{"formula": "Ga2GeSe6", "sg": "C2/c", "xc": "ML-r2SCAN+rVV10", "electron effective mass [m_0]": 0.8}
{"formula": "tetragonal Br5MgRb3", "sg": "I4/mcm", "xc": "ML-r2SCAN+rVV10", "electron effective mass [m_0]": 0.4}
{"formula": "orthorhombic AuO5PTi", "sg": "Pna21", "xc": "ML-r²SCAN", "electron effective mass [m_0]": 6}
{"formula": "monoclinic CaGeS3", "sg": "P21/c", "xc": "ML-r²SCAN", "electron effective mass [m_0]": 1.2}
{"formula": "triclinic C13H16I2N4O", "sg": "P-1", "xc": "ML-r2SCAN+rVV10", "electron effective mass [m_0]": 6}
{"formula": "triclinic FO47Si23Tc", "sg": "P1", "xc": "ML-r²SCAN", "electron effective mass [m_0]": 31}
{"formula": "trigonal BaF6RhTl", "sg": "P-31c", "xc": "ML-r²SCAN", "electron effective mass [m_0]": 8}
{"formula": "trigonal Br14Li5Pt2Rb", "sg": "P-31m", "xc": "ML-r2SCAN+rVV10", "electron effective mass [m_0]": 2.8}
{"formula": "monoclinic Co2N3NaSr2", "sg": "C2/c", "xc": "ML-r²SCAN", "electron effective mass [m_0]": 1.8}
{"formula": "GaBaSe3", "sg": "P-31m", "xc": "ML-r2SCAN+rVV10", "electron effective mass [m_0]": 0.4}
{"formula": "monoclinic B2O2S", "sg": "P21/m", "xc": "ML-r2SCAN+rVV10", "electron effective mass [m_0]": 0.9}
{"formula": "tetragonal KPaSe4", "sg": "P4/nbm", "xc": "ML-r2SCAN+rVV10", "electron effective mass [m_0]": 4}
{"formula": "Li16Sn7PbCl48", "sg": "P21/m", "xc": "ML-r2SCAN+rVV10", "electron effective mass [m_0]": 1.8}
{"formula": "rhombohedral GaO6Pt2V", "sg": "R3", "xc": "ML-r2SCAN+U", "electron effective mass [m_0]": 4}
{"formula": "monoclinic F4Ge2N2O5Rb2", "sg": "P21/c", "xc": "ML-r2SCAN+rVV10", "electron effective mass [m_0]": 10}
{"formula": "triclinic AgCl2O6Se2", "sg": "P-1", "xc": "ML-r2SCAN+rVV10", "electron effective mass [m_0]": 7}
{"formula": "triclinic C9H9CuNO2S", "sg": "P-1", "xc": "ML-r2SCAN+rVV10", "electron effective mass [m_0]": 14}
{"formula": "tetragonal I10K4ORu2", "sg": "I4/mmm", "xc": "ML-r2SCAN+rVV10", "electron effective mass [m_0]": 6}
{"formula": "trigonal As4Ba4Nb3O24Ta", "sg": "P-31c", "xc": "ML-r²SCAN", "electron effective mass [m_0]": 1.5}
{"formula": "monoclinic CuFe2Mg3Se9Y3", "sg": "Pc", "xc": "ML-r²SCAN", "electron effective mass [m_0]": 6}
{"formula": "RhBO3", "sg": "P6322", "xc": "ML-r²SCAN", "electron effective mass [m_0]": 2.1}
{"formula": "tetragonal Ca2Cl7Cs3", "sg": "I41/a", "xc": "ML-r²SCAN", "electron effective mass [m_0]": 0.5}
{"formula": "trigonal CdCuNaS2", "sg": "P3m1", "xc": "ML-r²SCAN", "electron effective mass [m_0]": 0.18}
{"formula": "KLuMnO3", "sg": "Cmcm", "xc": "ML-r2SCAN+U", "electron effective mass [m_0]": 0.5}
{"formula": "monoclinic Ca2GaO6V", "sg": "P21/c", "xc": "ML-r²SCAN", "electron effective mass [m_0]": 2.4}
{"formula": "orthorhombic Ni3Rb2Se4", "sg": "Fddd", "xc": "ML-r²SCAN", "electron effective mass [m_0]": 1.2}
{"formula": "triclinic F18GeK2Rb4Zr2", "sg": "P-1", "xc": "ML-r2SCAN+U", "electron effective mass [m_0]": 4}
{"formula": "tetragonal Na2Se4TiTl2", "sg": "I-42m", "xc": "ML-r2SCAN+rVV10", "electron effective mass [m_0]": 2.1}
{"formula": "rhombohedral Li4NpS8Y3", "sg": "R-3m", "xc": "ML-r2SCAN+rVV10", "electron effective mass [m_0]": 0.5}
{"formula": "AlSn3O6", "sg": "I4/mmm", "xc": "ML-HSE06+SOC", "electron effective mass [m_0]": 0.7}
{"formula": "monoclinic Li2Sn(OH)6·2H2O", "sg": "P21/c", "xc": "ML-r²SCAN", "electron effective mass [m_0]": 0.5}
{"formula": "FrRb2NbS4", "sg": "I-42m", "xc": "ML-r2SCAN+rVV10", "electron effective mass [m_0]": 1.2}